Estimated by a model fitted to DFT

Nb5Ge3(110)/Mo5Ge3(101) junction
functional: surrogate r2SCAN+rVV10
work of separation: 4 J/m^2

OsP2(101)/B6As(10-11) junction
functional: surrogate r2SCAN+rVV10
work of separation: 2.9 J/m^2